Surrogate-model predictions for materials that may not exist:

Calculations on the (111) surface of C9H16ClNO5 (P-1) with ML-r2SCAN meta-GGA yield an IP of 6.00 eV.